A fitted model's guesses for real and hypothetical materials (not calculations):

We ran ML-r2SCAN+rVV10 on amorphous Sn62Nb20Ga18 oxide (remark: a learned potential made the glass) and found that its Young's modulus is 118 GPa.

We ran ML-r2SCAN+rVV10 on glassy Ti₀.₄₈La₀.₄Zr₀.₀₇Ta₀.₀₅O₁.₈₂ (remark: a learned potential made the glass) and found that its Young's modulus is 100 GPa.